| compound | space group | case | method | remark | formation energy with the Fermi level at midgap [eV] |
|---|---|---|---|---|---|
| Hg₂V₃Be₄N₉ | Pma2, no. 28 | Mo_V, growth conditions most conducive to defect formation | ML-r2SCAN with HSE06 band edges | further charges may be stable | 0.14 |